Estimated by a model fitted to DFT

Crystal; Method; Remark; Work of separation [J/m²]
Th(110)/BaPbO₃(121) stack; ML-predicted r2SCAN+rVV10; this method failed a lab check: work of separation; 5.9
P21212 Pd7Se4(010) on Fd-3m HfMo2(100); ML-predicted r2SCAN+rVV10; -; 4.2
R-3c Ni3C(10-14) on F-43m CdSe(100); ML-predicted r2SCAN+rVV10; this method failed a lab check: work of separation; 1.9
V₈N(100)/YGe₃(010) stack; ML-predicted r2SCAN+rVV10; -; 4.3
Pa(110)/AgLaOS(001) stack; ML-predicted r2SCAN+rVV10; this method failed a lab check: work of separation; 2.8
NbB₂(0001)/HfW₂(111) stack; ML-predicted r2SCAN+rVV10; -; 7.4
ZrTe(112̄0)/WN(0001) stack; ML-predicted r2SCAN+rVV10; -; 3.3
P4/mmm MnIr(101) on I-42d ZnCN2(100); ML-predicted r2SCAN+rVV10; this method failed a lab check: work of separation; 1.3
ThSe(100)/SrIn₂O₄(001) stack; ML-predicted r2SCAN+rVV10; this method failed a lab check: work of separation; 2
Pnma TiSi(210) on Pnma SrCO3(101); ML-predicted r2SCAN+rVV10; this method failed a lab check: work of separation; 0.7
V₆C₅(0001)/Fe₃C(010) stack; ML-predicted r2SCAN+rVV10; -; 5.2
NiF₂(110)/SiGe(110) stack; ML-predicted r2SCAN+rVV10; -; 1.1
Al(110)/BiInO₃(010) stack; ML-predicted r2SCAN+rVV10; this method failed a lab check: work of separation; 1.8
C2/c Cu6Sn5(001) on Fm-3m Ca(110); ML-predicted r2SCAN+rVV10; -; 2.1
Tl(101̄1)/Cu₃AsS₄(010) stack; ML-predicted r2SCAN+rVV10; this method failed a lab check: work of separation; 0.8
Fd-3m YNi2(111) on P63/mcm Ti5Si3(0001); ML-predicted r2SCAN+rVV10; -; 3.6
TiN(100)/InTe(100) stack; ML-predicted r2SCAN+rVV10; -; 1
SiC(101̄0) (4H type)/Ba(110) interface; ML-predicted r2SCAN+rVV10; this method failed its lab check; 2.3
tetragonal YSi₂(001)/Mg₃Sb₂(0001) stack; ML-predicted r2SCAN+rVV10; this method failed a lab check: work of separation; 1
TlErS₂(0001)/Ca₂SnO₄(010) stack; ML-predicted r2SCAN+rVV10; -; 0.5
PrHg(111)/Bi(011̄2) stack; ML-predicted r2SCAN+rVV10; -; 1.8
P6/mmm NbAu2(11-20) on Fm-3m Pt(111); ML-predicted r2SCAN+rVV10; -; 4.2
Pd(110)/HfRu(110) stack; ML-predicted r2SCAN+rVV10; -; 4.6
LaRh₂(110)/Ti₂AlC(0001) stack; ML-predicted r2SCAN+rVV10; -; 4.2